According to ML-r2SCAN, crystalline AgZn on amorphous HfO2 (remark: a learned potential made the glass) has a W_sep (unrelaxed) of 0.69 J/m².
At the ML-r2SCAN level, the Zr3Sr/a-HfO2 interface (remark: a learned potential made the glass) shows a W_sep (unrelaxed) of 2.79 J/m².
At the ML-r2SCAN level, the TaIr/a-HfSiO4 interface (remark: a learned potential made the glass) shows a W_sep (unrelaxed) of 2.04 J/m².
At the ML-r2SCAN level, the Re3Sr/a-HfO2 interface (remark: a learned potential made the glass) shows a W_sep (unrelaxed) of 2.38 J/m².
According to ML-r2SCAN, the Sn3Ta/a-SiO2 interface (remark: a learned potential made the glass) has a W_sep (unrelaxed) of 0.07 J/m².
At the ML-r2SCAN level, the AlCr/a-ZrO2 interface (remark: a learned potential made the glass) shows a W_sep (unrelaxed) of 2.15 J/m².
At the ML-r2SCAN level, the crystalline Nb3PdC4/a-ZrO2 interface (remark: a learned potential made the glass) shows a W_sep (unrelaxed) of 1.52 J/m².
At the ML-r2SCAN level, the Al3Zn/a-ZrO2 interface (remark: a learned potential made the glass) shows a W_sep (unrelaxed) of 2.04 J/m².
At the ML-r2SCAN level, the Ti3Al/a-Al2O3 interface (remark: a learned potential made the glass) shows a W_sep (unrelaxed) of 2.94 J/m².
At the ML-r2SCAN level, crystalline Hf on amorphous HfSiO4 with 2 O/nm² between them (remark: a learned potential made the glass) shows a W_sep (unrelaxed) of 2.69 J/m².
According to ML-r2SCAN, the CdTc/a-ZrO2 interface (remark: a learned potential made the glass) has a W_sep (unrelaxed) of 0.69 J/m².
According to ML-r2SCAN, crystalline TiAlN2 on amorphous Al2O3 with 2 O/nm² between them (remark: a learned potential made the glass) has a W_sep (unrelaxed) of 3.33 J/m².